# Properties predicted by machine learning for possibly hypothetical materials (not first-principles results)

ML-r2SCAN+rVV10 predicts that ZnN2O4 in Cmmm has an E_f of -0.6 eV/atom. ML-DFT (LDA) gives Pt4GaV3Y3 in P-3m1 an E_f of -0.8 eV/atom. ML-DFT-r2SCAN gives Fe6MnH in I4/mmm an E_f of 0.1 eV/atom. ML-DFT-r2SCAN predicts that BeKCsF4 in P21/m has an E_f of -3.3 eV/atom. ML-r2SCAN+rVV10 gives NiZr2As2 in P63/mmc an E_f of -1.1 eV/atom. ML-DFT-r2SCAN predicts that LaSiO2N in I212121 has an E_f of -2.8 eV/atom. ML-DFT-r2SCAN predicts that Cu4Mg2Sc3 in C2/m has an E_f of -0.1 eV/atom. ML-DFT-r2SCAN gives VSrOF5 in Pbcm an E_f of -3.4 eV/atom. ML-r2SCAN+rVV10 predicts that Sr3NTe in P63/mmc has an E_f of -1.2 eV/atom. ML-DFT-r2SCAN predicts that Fe24BrN8Cl7 in R3m has an E_f of -0.2 eV/atom. ML-DFT-r2SCAN gives AlNb4C2Te in P-6m2 an E_f of -0.5 eV/atom. ML-DFT-PBEsol predicts that CdPt3O4 in Pm-3n has an E_f of -0.5 eV/atom. ML-DFT-r2SCAN predicts that ZrNi3As2 in C2/m has an E_f of -0.6 eV/atom. ML-DFT-r2SCAN predicts that SrBa3P2N6 in P-3m1 has an E_f of -1.1 eV/atom. ML-DFT-r2SCAN predicts that Ca3Al6SiPd3 in R-3m has an E_f of -0.6 eV/atom. ML-r2SCAN+U predicts that CuPdO3 in C2/m has an E_f of -0.6 eV/atom.